If I recall correctly, the hafnium aluminum telluride Hf₃Al₀.₆₃Te₀.₃₇ has an ML-estimated Debye characteristic temperature of 210 kelvin.
If I recall correctly, the Bi-Os-Pt compound BiOsPt has an ML-estimated Debye characteristic temperature of 210 kelvin.
If I recall correctly, tetragonal Ca₂Mn₃As₂O₂ (I4/mmm) has an ML-estimated Debye characteristic temperature of 290 kelvin.
If I recall correctly, NdAs₂Ir₂ has an ML-estimated Debye characteristic temperature of 300 kelvin.
If I recall correctly, the La-Pt-Ni compound La₃Pt₃.₄Ni₀.₆ has an ML-estimated Debye characteristic temperature of 170 kelvin.
If I recall correctly, the La-Pd-Sn compound LaPd₃Sn has an ML-estimated Debye characteristic temperature of 220 kelvin.
If I recall correctly, CaBi4Be5 has an ML-estimated Debye characteristic temperature of 260 kelvin.
If I recall correctly, ErZn₂GeSb₂As has an ML-estimated Debye characteristic temperature of 260 kelvin.